Machine-learning estimates, not calculations

[ML-estimated HSE06] 4H-SiC, Mg occupying one Si site adjacent to substitutional B on the Si site: complex binding energy, B_Si(-1) + Mg_Si(-1) → B_Si–Mg_Si(-2) = -0.02 eV
[surrogate HSE06] polar orthorhombic HfO2, Ca on Hf's site next to F on O's site: Fermi-level-dependent binding energy at the conduction band's bottom = 0.32 eV
[ML-HSE06] HfZrO4 in Pc, nearest-neighbor pair of a B_Zr substitution and substitutional Al on the Zr sublattice, an ordered alloy: binding energy (positive if they attract) (Al_Zr(0) + B_Zr(+1) → Al_Zr–B_Zr(+1)) = 1.29 eV
[ML-estimated HSE06] monoclinic ZrO2 in P21/c, interstitial chromium beside zinc substituting for zirconium: complex binding energy, Zn_Zr(+1) + Cr_i(+3) → Zn_Zr–Cr_i(+4) = 0.59 eV
[ML-HSE06] wurtzite GaN in P63mc, nearest-neighbor pair of a N atom at an interstitial site and C in place of one N atom: binding energy of the pair in charge state +3 = 3.26 eV
[ML-estimated HSE06] silicon, O on Si's site next to interstitial Mn: pair binding energy (O_Si(0) + Mn_i(+1) → O_Si–Mn_i(+1)) = 2.08 eV
[surrogate HSE06] α-Al2O3, first-neighbour pair formed by a single Be atom replacing Al and Na at a site normally held by Al: energy lowering upon pairing, Be_Al(0) + Na_Al(0) → Be_Al–Na_Al(0) = 1.31 eV
[estimated HSE06] germanium, substitutional Ga on the Ge site as a nearest neighbour of a single Te atom replacing Ge: neutral binding energy = 1.58 eV
[ML-estimated HSE06] β-Ga2O3, Mo replacing a Ga atom paired with a Zr atom occupying a Ga site: complex binding energy, Mo_Ga(0) + Zr_Ga(+1) → Mo_Ga–Zr_Ga(+1) = 0.08 eV
[ML-predicted HSE06] bixbyite In2O3 in Ia-3, 1NN complex of Ba on the In sublattice with Si substituting for O: neutral complex dissociation energy = 2.57 eV